These calculated values have been blurred a little, so none is exact

monoclinic HfO2, zirconium-zirconium pair (Zr(Hf)–Zr(Hf)) | approximate HSE06 | binding energy (> 0 is attractive) for Zr(Hf)′ + Zr(Hf)^× -> (Zr(Hf)-Zr(Hf))′ 0.24 eV